Estimates for ideal, clean interfaces

According to ML-predicted r2SCAN+rVV10, ZnSe(110) [F4̄3m] covered by TbZn(110) [Pm3̄m] (remark: this method failed a lab check: work of separation) has a work of separation W_sep of 1.58 J m-2.

At the ML-predicted r2SCAN+rVV10 level, P63/mmc Tb(10-10) on P4/mbm KAlF4(001) (remark: this method failed a lab check: work of separation) shows a work of separation W_sep of 0.37 J m-2.

At the ML-predicted r2SCAN+rVV10 level, BP(110) [F4̄3m] covered by Xe(110) [Fm3̄m] shows a work of separation W_sep of 0.19 J m-2.

At the ML-predicted r2SCAN+rVV10 level, Y₅Ge₃(0001) [P6₃/mcm] covered by WC(101̄0) [P6̄m2] shows a work of separation W_sep of 2.93 J m-2.